Surrogate-model predictions for known or invented materials (not simulated directly):

| Compound | Method | Remark | Predicted optical band gap (Tauc) [eV] |
|---|---|---|---|
| TaO$_{1.466}$N$_{0.69}$ glass | ML-r2SCAN with HSE06's shift | a learned potential made the glass; this method failed a lab check | 3.4 |
| 66TiO$_2$–23SiO$_2$–11ZrO$_2$ glass (mol%) | ML-r2SCAN with HSE06's shift | a learned potential made the glass; this method failed a lab check | 4.2 |